Formula	Symmetry	Method	Polaron binding energy for electrons [meV]
CdSe2	Pa-3	ML-r2SCAN	16
CdSn3As7P	I213	ML-r2SCAN+rVV10 and r2SCAN	3
Ac2InCuSe4	P2/m	ML-r2SCAN+rVV10 and r2SCAN	31
ScBr3	C2/m	ML-r2SCAN+rVV10 and r2SCAN	126